Predictions of a model fitted to DFT for materials that may not exist (not first-principles results)

1. La2MgIr3Si4 (P-4m2): ML-DFT-r2SCAN reflectivity at 633 nm 51 %
2. Sc2Pd4GaGe (R-3m): ML-DFT-r2SCAN reflectivity at 633 nm 50 %
3. Sr2Ca2CoNiSb2N2 (P4/mmm): ML-DFT-r2SCAN reflectivity at 633 nm 35 %
4. Zr3AlCB (P-3m1): ML-DFT-r2SCAN reflectivity at 633 nm 48 %
5. La7GaFe5Ag2Rh2 (P4mm): ML-DFT-r2SCAN reflectivity at 633 nm 56 %
6. RbRu2PN (Cmcm): ML-DFT-r2SCAN reflectivity at 633 nm 47 %
7. Hf2Pd3Au4 (C2/m): ML-DFT-r2SCAN reflectivity at 633 nm 49 %
8. Al3Ni9Sn2BiS6 (P4/mmm): ML-DFT-r2SCAN reflectivity at 633 nm 50 %
9. SrMg13 (Fm-3c): ML-DFT-r2SCAN reflectivity at 633 nm 84 %
10. Y3Mn2CoNi3Pt10 (C2/m): ML-DFT-r2SCAN reflectivity at 633 nm 59 %
11. Hf2AgW (Pmmn): ML-DFT-r2SCAN reflectivity at 633 nm 53 %
12. Hf5BV3 (P63/mcm): ML-DFT-r2SCAN reflectivity at 633 nm 56 %
13. Sr8ZnPt2In (P2/m): ML-DFT-r2SCAN reflectivity at 633 nm 61 %
14. LaMgAl4 (F-43m): ML-DFT-r2SCAN reflectivity at 633 nm 68 %
15. SbMo5Ir3Pt3 (Immm): ML-DFT-r2SCAN reflectivity at 633 nm 63 %
16. Ti2Zn3Cu3Si6 (P31): ML-DFT-r2SCAN reflectivity at 633 nm 58 %